Formula	Space group	System	Functional	Remark	Result
Br5FrZr	P21/c	-	ML-PBE0	-	electronic dielectric constant 3.36
S7Sb2	P21/c	fluorine incorporated on the sulfur sublattice, defect formation energy minimized over growth conditions	ML-r2SCAN+rVV10 with HSE06 band edges	further charges may be stable	ΔHf (EF = E_VBM + Eg/2) 0.80 eV
Pt(111) on YF3(010) (β-YF3 structure)	-	-	ML-r2SCAN+rVV10 with HSE06 band edges	-	barrier height ΦBn 4.89 eV
amorphous Ir56Ti16Zr28	-	-	ML-DFT (r2SCAN)	a learned potential made the glass	mass per unit volume 12.92 g/cm³
IrMg4O17Zr7	P-3m1	oxygen vacancy migration, path: the easiest	ML-r2SCAN on a learned potential's paths	-	migration energy 1.73 eV
a-Ca24.9Si18.8O43.9N12.4	-	-	ML-DFT (r2SCAN)	a learned potential made the glass	static dielectric constant 11.2
Cu6Li6Na	Immm	(100) slab	ML-DFT (r2SCAN)	-	r²SCAN adsorption energy of NH3 -0.77 eV
C4H8N10O4	P21/c	-	ML-hybrid DFT (HSE06)	-	electronic dielectric constant 2.81
Nb6Pb10BrClO24	P63/m	-	ML-DFT (r2SCAN)	-	bulk elastic modulus 54 GPa
CoFe7	C2/m	(13-1) slab	ML-DFT (r2SCAN)	-	γ_surf 2.69 J m-2
monolayer TiS3 on TiTe2	-	-	ML-r2SCAN+rVV10	-	Wad (unrelaxed) 0.29 J m-2
C3Mg8N	R-3m	-	ML-DFT (r2SCAN)	-	shear modulus 52 GPa
CdF8H2Pd	C2/m	-	ML-r2SCAN+rVV10	-	valence-band hole effective mass 3.8 m0
Sc2O3(110) (bixbyite structure)/W(110) interface	-	-	ML-r2SCAN+rVV10 with HSE06 band edges	-	barrier height ΦBn 1.75 eV
Al2Ru3Zn	R3m	-	ML-DFT (r2SCAN)	-	direction-averaged coefficient of linear thermal expansion (CLTE) at 300 K 8.6 10⁻⁶/K
Ca3P3Pt2	Cmcm	-	ML-DFT (r2SCAN)	-	bulk elastic modulus 86 GPa
amorphous silicon boron phosphorus barium oxide (Si0.5B0.27P0.18Ba0.05O1.905)	-	-	ML-r2SCAN+rVV10	a learned potential made the glass	mass per unit volume 2.38 g/cm³
Fe12Rh5Zn3	I4	(110) slab	an ML model of the study of adsorption in HSE06+D4 (starting from r2SCAN+rVV10's structures)	-	HSE06-D4 Ead of S -2.44 eV
Ca6NaPd8Sr	P1	-	ML-hybrid DFT (HSE06)	-	predicted bandgap energy 0.00 eV
amorphous Al51Y31Sr18 oxynitride with 12% N	-	-	ML-r2SCAN with HSE06's shift	a learned potential made the glass; this method failed a lab check	predicted Eg (Tauc) 4.44 eV
Ac2ONF	P3m1	-	ML-hybrid DFT (HSE06)	-	electronic dielectric constant 4.38
Cc Cu2GeSe3(010) on P41212 MgAs4(100)	-	-	ML-r2SCAN+rVV10	this method failed a lab check	work of interfacial separation 0.60 J m-2
Sr2LuSc3O8	Pnma	(010) surface	ML-DFT (r2SCAN)	-	γ_surf 1.30 J m-2
Ba2MgSn3Sb3As3	I212121	Ni on Mg's site	ML-hybrid DFT (HSE06)	further charges may be stable	(+/0) donor level above the valence band 0.01 eV